Neural-network predictions for known or invented materials (not simulated directly):

* Nb4Al23 (P63/mmc): ML-r2SCAN vibrational free energy at 1000 K -294 meV atom⁻¹